These calculated values have been blurred a little, so none is exact

Q: What does approximate HSE06 give for a vacancy of O next to interstitial H in alpha-quartz GeO2 (remark: the host may rearrange around H_i(-1))?
A: The binding energy when E_F lies at the conduction band's bottom is 0.27 eV.